Estimates for ideal, clean interfaces

Al-terminated lithium aluminate (101) (γ-LiAlO2 structure)/lanthanum(111) interface by surrogate r²SCAN+rVV10 (remark: this method failed a lab check: a work of adhesion's change between two substrates) → work of separation 2.17 J/m²
P63/mmc Cd(10-10) on P-3m1 TiSe2(0001) by surrogate r²SCAN+rVV10 → work of separation 0.67 J/m²
Fd-3m Ge(100) on Fm-3m K2Te(110) by surrogate r²SCAN+rVV10 → work of separation 0.75 J/m²
P213 FeSi(100) on Fm-3m MgO(100) by surrogate r²SCAN+rVV10 → work of separation 1.71 J/m²
Ni<sub>3</sub>Sn<sub>4</sub>(001) [C2/m] grown on Cu<sub>2</sub>ZnSiTe<sub>4</sub>(001) [I-42m] by surrogate r²SCAN+rVV10 (remark: this method failed a lab check: work of separation) → work of separation 0.98 J/m²
P63/mmc InSe(0001) on Fm-3m CaF2(111) by surrogate r²SCAN+rVV10 → work of separation 0.29 J/m²
Be(0001) on Li2O(110) (antifluorite structure) by surrogate r²SCAN+rVV10 (remark: this method failed a lab check: a work of adhesion's change between two substrates) → work of separation 1.62 J/m²
nickel disilicide (111) (fluorite structure)/titanium nitride (001) interface by surrogate r²SCAN+rVV10 (remark: this method has passed no lab check, and failed one on pairs that react) → work of separation 1.7 J/m²
chromium antimonide (10-10) [P6<sub>3</sub>/mmc] grown on lanthanum monosulfide (100) [Fm-3m] by surrogate r²SCAN+rVV10 → work of separation 1 J/m²
PtCoO<sub>2</sub>(0001) [R-3m] grown on aluminum phosphate (10-10) [P3<sub>1</sub>21] by surrogate r²SCAN+rVV10 (remark: this method failed a lab check: work of separation) → work of separation 1.68 J/m²
cesium tellurium chloride (110) [Fm-3m] grown on Sb<sub>2</sub>TeSe<sub>2</sub>(0001) [R3m] by surrogate r²SCAN+rVV10 → work of separation 0.19 J/m²
aluminum(100) [Fm-3m] grown on CoPt(001) [P4/mmm] by surrogate r²SCAN+rVV10 → work of separation 5.04 J/m²